These notes report only estimates from a machine-learned model of what the named methods would give, not calculations or measurements. Some random noise has been added.

The predicted defect-defect binding energy for a complex of one In atom in place of a host Si atom and the Pt_Si substitutional defect at nearest-neighbour separation in Si (remark: all defects neutral), using surrogate HSE06, is 0.7 eV.
The surrogate r2SCAN data give the dopant segregation energy for Be at a site normally held by Si where Ti2Ga3 (relaxed from COD 1522704) meets Si(001) (remark: an idealized interface) as -1.9 eV.
Note that the surrogate HSE06 binding energy (neutral pair relative to its separate neutral parts, positive if bound) for the Li_i defect in the first coordination shell of Ag on a host lattice site in Ge (Fd-3m) is 1.1 eV.
The defect-pair binding energy (all species neutral, positive for attraction) obtained with surrogate HSE06 for a complex of an interstitial N atom and a single H atom replacing Si at nearest-neighbour separation in SiGe, ordered as zinc blende (the real alloy is random) is 2.15 eV.
For an extra Pd atom between lattice sites at the interface of Ge(001) with an overlayer of ScSb (remark: an idealized interface), the surrogate r2SCAN segregation energy per atom (most stable interface position minus a position inside the semiconductor) is about -1.6 eV.
